Estimates, from a fitted model

For each compound: ML-estimated bandgap [eV]; ML-estimated Young modulus [GPa]; ML-estimated melting point T_m [kelvin]
KAg3S2 (C2/m) = 1.29, 36.9, 1100
ZnEr7Ni5Ta0.9Nb2.1O24 = 2.95, 205, 2000
Rb8.8Cs0.2Bi13S24 = 1.31, 43.8, 1100
Sn0.87Al0.13Se2 = 1.32, 38.6, 910
GeB11H15C4Br6 = 4.12, 18.2, 520
Mn0.92Ti0.08Te2 = 0.70, 57, 1100
Na2FeGe2S6 = 1.96, 35.5, 970
LiBeP0.2N0.8 = 2.88, 178, 1600
Cs0.6K1.4CeCu3F12 = 3.25, 55, 1000
Mo2Mn2O7 = 2.15, 94, 1400
Cd0.2Ga0.8Sb0.89Te0.11 = 0.66, 70, 920
Ru0.9Rh0.1Se2 = 0.74, 218, 1600
LiRb3Nb2Se12 = 1.57, 24.5, 920
Li4.8Na3.2CeO6 = 3.55, 110, 1300
Cs3Sb0.43Bi1.57Cl9 = 2.93, 18.9, 930
Fe2Li6NaRb2Cl14 = 2.78, 28.5, 690
Er3EuLiRb2S7 = 2.23, 70, 1700
Zn0.55Ga0.45P0.7S0.3 = 2.28, 119, 1600
Mg0.94Ni0.06Cl2 = 4.96, 35.6, 1000
NaCd0.5Be0.5P = 1.78, 67, 1100
K0.8Na0.2Cl = 8.19, 25.4, 950
MnCs2F9 = 2.35, 14.1, 450
Be4Na2B4S11 = 3.83, 53, 1100
TiNaAsO5 = 3.34, 123, 1300
SnAg2CdSe4 = 1.05, 36.2, 1100
Sb2Au4Br3 = 1.42, 26.8, 640
Mg3O50C8 = 4.71, 22.4, 340
Rb2AgBi0.74In0.26Cl6 = 2.72, 23.5, 760
Li2EuGeTe4 = 1.38, 33.1, 1000
Li0.28Na0.72NiO2 = 0.65, 146, 1400
Cd0.036Cu0.144HfSe2 = 0.91, 67, 1700
H16Nb2ON8 = 3.89, 38.8, 570